To the reader: each result here is what a machine-learned model estimates the named functional would give, not a calculation or measurement. Some random noise has been added.

For silicon containing an extra N atom between lattice sites attached to the dopant-decorated vacancy N4V, estimated HSE06 gives the trapping energy (energy released when the neutral cluster binds one more neutral interstitial) as 1.6 eV.
If you need the stepwise interstitial binding energy for the H interstitial attached to the vacancy-centred Sb4V cluster in Ge (Fd-3m) (remark: all defects neutral), estimated HSE06 gives 1.00 eV.
Note on an extra Fe atom between lattice sites and Mo at an interstitial site in adjacent positions in the Ge lattice: neutral-pair binding energy with estimated HSE06 is 1.5 eV.
The short answer is that the estimated HSE06 neutral-pair binding energy for Ge (Fd-3m) containing a substitutional Ti atom and the F_i defect as nearest neighbours is 1.88 eV.
Note that the estimated HSE06 sequential binding energy (energy with which the preformed neutral cluster holds one further neutral interstitial) for the defect in Si (Fd-3m) made by adding interstitial Mo to a dopant-vacancy complex of composition N3V is 1.0 eV.
For SiGe (F-43m) containing a single N interstitial and the C interstitial as nearest neighbours, we find the estimated HSE06 defect binding energy (pair and separate parts all uncharged, positive means bound) to be 2.5 eV.
With exchange and correlation described by estimated HSE06, the pair binding energy (neutral charge states, negative if unbound) for the nearest-neighbour pair of an interstitial Ti atom and the Sn_Ge substitutional defect in germanium is 0.5 eV.
The interstitial-to-cluster binding energy obtained with estimated HSE06 for a monovacancy with two Te substituted in its first shell in Si (Fd-3m) after capturing interstitial Hf (remark: all defects neutral) is 2.0 eV.
For reference, the estimated HSE06 total cluster binding energy for the vacancy-dopant cluster ZnBV in germanium (remark: all defects neutral) is about 1.1 eV.
